## Mo2GaC (0001) on a Si (100) substrate
ML-r²SCAN+rVV10 results
remark: this method failed a lab check
work of separation: 4.10 J/m²

## cubic Cu3NbTe4 (space group P-43m), Nb-site vanadium
ML-HSE06 hybrid DFT results
remark: further charges may be stable
transition level above valence band (0/-1): 0.97 eV